Estimated by a model fitted to DFT

α-Al2O3, one O atom in an interstitial position immediately neighbouring substitutional Li on the Al site by estimated HSE06 (remark: shallow levels aren't counted) -> ε(-1/-2) − E_V 2.45 eV
monoclinic Ga2O3, complex of carbon in place of one oxygen atom and an O_i interstitial by estimated HSE06 (remark: shallow levels aren't counted) -> transition level above valence band (0/-2) 3.79 eV
BN [F-43m], Be on the B sublattice and the Fe-on-B substitution on neighbouring sites by ML-estimated HSE06 (remark: shallow levels aren't counted) -> (-1/-2) level measured from the valence band maximum 4.8 eV
monoclinic HfO2, Cd on Hf's site next to interstitial O by estimated HSE06 (remark: shallow levels aren't counted) -> thermodynamic charge transition level (0/-1) from the valence band 1.58 eV
bulk 2H-MoS2, Fe on Mo's site next to a vacancy of S by ML-estimated HSE06 (remark: shallow levels aren't counted) -> 0/-1 ionization level above the VBM 0.72 eV
hexagonal La2O3, substitutional niobium on the lanthanum sublattice beside a nitrogen atom occupying an oxygen site by ML-HSE06 (remark: shallow levels aren't counted) -> +6/+5 level, VBM-referenced 1.37 eV
InGaZnO4 [P2/m], cadmium replacing a zinc atom paired with a sodium atom occupying an indium site, an ordered alloy by surrogate HSE06 (remark: shallow levels aren't counted) -> position of the -1/-2 level above the VBM 1.02 eV
anatase TiO2 [I41/amd], La on Ti's site next to Y on Ti's site by ML-HSE06 (remark: shallow levels aren't counted) -> transition level for +1/0 relative to the VBM 0.86 eV
cubic Sc2O3, Ga on Sc's site next to interstitial Sc by surrogate HSE06 (remark: shallow levels aren't counted) -> energy of the +1/0 transition above the valence band top 5.09 eV
baddeleyite (ZrO2), B on Zr's site next to La on Zr's site by ML-estimated HSE06 (remark: shallow levels aren't counted) -> +2/+1 ionization level above the VBM 0.17 eV
c-Si, nearest-neighbour pair of the C_Si substitutional defect and one Si atom in an interstitial position by ML-predicted HSE06 (remark: shallow levels aren't counted) -> (0/-1) level measured from the valence band maximum 1.02 eV
diamond, substitutional Ba on the C sublattice next to a F atom at an interstitial site by ML-estimated HSE06 (remark: shallow levels aren't counted) -> ε(-2/-3) above the valence band maximum 4.63 eV